# Values estimated by a neural network for possibly hypothetical materials (not simulated directly)

Compound, Symmetry, Theory, CBM effective mass [m0]
CoCrSbO₆, No. 9, ML-r²SCAN+U, 8.9
SrAcFeTaO₆, No. 2, ML-r²SCAN+U, 2.8
KCaCeBr₂Cl₄, No. 4, ML-r²SCAN+U, 48
Ac₇LaY₄O₂₄F₁₂, No. 12, ML-r2SCAN meta-GGA, 2.50